Calculated results with some random noise added

crystal & case & theory & remark & ε(0/-1) − E_V [eV] \\
\hline
m-HfO2 & nearest-neighbour configuration of Sn at a site normally held by Hf and a single Hf vacancy & approximate HSE06 & the host may rearrange around Sn_Hf–v_Hf(0); the host may rearrange around Sn_Hf–v_Hf(-1); Sn_Hf–v_Hf can rearrange into a lower defect & 1.13 \\